Machine-learning estimates, not calculations

film of TaN (10-11) (P-6m2) on β-K2SO4 (001)
functional: estimated r2SCAN+rVV10
remark: this method failed a lab check: work of separation
work of separation: 0.87 J/m²

film of cubic Fe (111) on cubic GaP (111)B
functional: estimated r2SCAN+rVV10
remark: this method failed a lab check: work of separation
work of separation: 3.59 J/m²

film of hexagonal SrP (10-10) on PbFCl-type LaSF (001)
functional: estimated r2SCAN+rVV10
work of separation: 0.92 J/m²

I4/m Nb4N5(100) on Fm-3m Cu(100)
functional: estimated r2SCAN+rVV10
work of separation: 2.03 J/m²

film of cubic Cs2SnCl6 (110) on antifluorite Na2Te (110)
functional: estimated r2SCAN+rVV10
work of separation: 0.26 J/m²

film of hexagonal TaSi2 (0001) on hexagonal MnTe (10-12)
functional: estimated r2SCAN+rVV10
remark: this method failed a lab check: work of separation
work of separation: 1.59 J/m²

I41md NbAs(001) on Pmc21 AlInN2(010) [wurtzite (10-10)]
functional: estimated r2SCAN+rVV10
remark: this method failed a lab check: work of separation
work of separation: 3.4 J/m²

film of CrB-type NiB (010) on trigonal Ti2O (0001)
functional: estimated r2SCAN+rVV10
work of separation: 4.55 J/m²